These calculated values have been blurred a little, so none is exact

approximate HSE06 gives the nearest-neighbour pair of one Zn atom in place of a host Ga atom and a vacancy left by a missing Ga atom in zinc-blende GaP (remark: Zn_Ga–v_Ga can rearrange into a lower defect) a -3/-4 level relative to the VBM of 1.37 eV.
approximate HSE06 predicts that a C_O substitution paired with a hydrogen atom at an interstitial site in HfO2 (space group Pca21) (remark: the host may rearrange around C_O–H_i(+7); C_O–H_i(+7) may not be converged; C_O–H_i(+5) may not be converged) has a transition level above valence band (+7/+5) of 1.38 eV.